These calculated values have been blurred a little, so none is exact

[approximate HSE06] 4H-silicon carbide, Va_{C}–N_{C} pair: (3+/2+) triple donor level above the valence band = 1.15 eV
[approximate HSE06] wurtzite aluminum nitride, Li_{Al}–Hf_{Al} pair: (+/0) donor level above the valence band = 0.29 eV
[approximate HSE06] zinc-blende CdTe (F-43m), vacancy of Te next to a vacancy of Te: (4+/2+) transition level above the valence band = 0.67 eV
[approximate HSE06] HfO2 (Pca21), C on O's site (remark: the host may rearrange around C_O(+4)): (4+/3+) transition level above the valence band = 2.16 eV